Estimates, from a fitted model

For each compound: ML-estimated fundamental gap [electronvolts]; ML-estimated bulk modulus [gigapascals]; ML-estimated highest Γ-point phonon frequency [cm⁻¹]; ML-estimated total thermal conductivity [W/(cm K)]; ML-estimated formation enthalpy [eV per atom]
CuCl0.2Br1.8 1.59, 13.6, 307, 0.0134, -0.51
Ba3Gd1.96Tb0.04P4S16 3.45, 35.5, 577, 0.0093, -1.41
GaSbTeO6 3.94, 98, 801, 0.0360, -1.60
Pd0.6In0.4S2 1.42, 42.0, 422, 0.103, -0.39
Li0.06Na0.94F (lithium sodium fluoride) 10.90, 48.1, 304, 0.092, -2.99
AgRb2Te4V 0.86, 15.3, 284, 0.0059, -0.64
C3F2Na2O9Pb3 4.33, 57, 1481, 0.0097, -1.76
Ca2CuO2F2 (I4/mmm) 2.20, 98, 613, 0.058, -2.95
OsInTe (osmium indium telluride) 0.38, 82, 236, 0.0395, -0.08
Er0.8Y0.2Al3S6 3.06, 58, 495, 0.0124, -1.60
Dy4O4Te3 1.30, 81, 492, 0.064, -2.88
Na2Nd2GeS5.4Te0.6 2.56, 38.8, 403, 0.0082, -1.58
As2Cs2Ga2S9 2.67, 17.7, 460, 0.0105, -0.78
SnS1.25Se0.75 1.74, 31.8, 324, 0.0403, -0.49
Ga0.04TeSb0.02Sn0.95Bi0.02 0.29, 36.6, 82.4, 0.0159, -0.29
CoH12I2Se14 1.72, 14.6, 1791, 0.0111, -0.13